The numbers that follow are not calculations or measurements: all are machine-learned estimates of what the specified method would give. Some random noise has been added.

Turning to the complex formed by a missing Ga atom and Ru on the Ga site in zinc-blende GaP (F-43m, No. 216), the ML-estimated HSE06 hybrid DFT complex binding energy (neutral defects, positive means attraction) amounts to about 0.52 eV.
If you need the segregation energy (dopant energy at the best interface site minus that inside the semiconductor) for a single C atom replacing Si at the interface of Si (001) with an overlayer of BaGe$_6$ (relaxed from COD 4341768) (remark: an idealized interface), ML-estimated r2SCAN meta-GGA gives -0.74 eV.
With the ML-estimated r2SCAN meta-GGA functional, the interfacial segregation energy for the LaPd$_3$/Si (001) heterointerface hosting F at an interstitial site (remark: an idealized interface) works out to about -1.67 eV.
At the ML-estimated HSE06 hybrid DFT level, the binding energy of the complex (isolated defects minus complex) for neutral pair from neutral constituents for a substitutional boron atom next to an aluminum interstitial in diamond-cubic germanium (No. 227) is 1.2 eV.
The table lists the ML-estimated HSE06 hybrid DFT incremental interstitial binding energy for a single Pt interstitial added to a vacancy whose nearest neighbours include two Be in Si (remark: all defects neutral) as 4.09 eV.
Result for Mg on Si's site next to Se on Ge's site in zinc-blende SiGe (F-43m, an ordered alloy), ML-estimated HSE06 hybrid DFT level, binding energy of the complex (isolated defects minus complex) for neutral pair from neutral constituents: 2.9 eV.
The ML-estimated r2SCAN meta-GGA result for the relaxed film-substrate work of separation of the Bi (0001)/GaN (10$\bar{1}$0) interface after the addition of Si at a coverage of 0.43 ML (remark: not checked against measurements) is 0.6 J/m2.
Next is Mn_{i}-Sc_{i} in hexagonal lanthanum sesquioxide (P-3m1), where ML-estimated HSE06 hybrid DFT puts the binding energy (positive if they attract) (between neutral defects) at 0.7 eV.
Next is the Sc_i defect located at the Si (001)/La$_5$Si$_3$ boundary (remark: an idealized interface), where ML-estimated r2SCAN meta-GGA puts the bulk-to-interface segregation energy at -1.6 eV.
Checked the ML-estimated HSE06 hybrid DFT Eb for neutral defects (positive = bound) for Mn on Mo's site next to Mn on Mo's site in 2H-MoS2 (P63/mmc) and got 0.7 eV.
ML-estimated r2SCAN meta-GGA | one Nb atom in an interstitial position at an interface site in the Ir$_2$Si (Co2Si type)/Ge (111) stack (remark: an idealized interface) | dopant segregation energy (best interface site relative to the semiconductor interior, negative if the interface is preferred) | about -3.4 eV
Going by ML-estimated HSE06 hybrid DFT, the binding energy Eb for neutral defects (isolated defects minus complex) for an aluminum–palladium defect pair (Al_{i}–Pd_{i}) in zinc-blende SiGe (F-43m, No. 216, chemically ordered alloy) should be 1.1 eV.
The value we adopt for the ML-estimated HSE06 hybrid DFT binding energy (positive = bound) for neutral defects of a defect pair of a substitutional Co dopant and a substitutional Ca dopant in diamond-cubic Ge is 1.1 eV.
Our ML-estimated r2SCAN meta-GGA estimate of the bulk-to-interface segregation energy for the NiGe/Si (110) interface with C at a site normally held by Si (remark: an idealized interface) is about -0.6 eV.
